N on O's site in NaCaSiO3(OH) in P21 was studied in ML-DD-RSH-CAM (remark: further charges may be stable), where its transition level above valence band (0/-1) equals 4.2 eV.
A vanadium substitutional on Y in YK3Ge3Sb in F-43m, no. 216 was studied in ML-DD-RSH-CAM (remark: further charges may be stable), where its transition level above valence band (0/-1) equals 0.8 eV.